Surrogate-model predictions

the Y (0001)/orthorhombic perovskite-type NaTaO3 (120) interface was studied in ML-r²SCAN+rVV10 (remark: this method failed a lab check: a work of adhesion's change between two substrates), where its work of separation equals 2 J/m².

the Li (110)/Si-ended W5Si3-type Mo5Si3 (110) interface was studied in ML-r²SCAN+rVV10 (remark: this method has passed no lab check, and failed one on pairs that react), where its work of separation equals 2.1 J/m².

Within ML-r²SCAN+rVV10, Na (110) on MgV2O6 (001) (remark: this method failed a lab check: work of separation) is found to have a work of separation of 1.1 J/m².

Within ML-r²SCAN+rVV10, Ag3Sn (100) on CsBr (110) (remark: this method failed a lab check: work of separation) is found to have a work of separation of 0.4 J/m².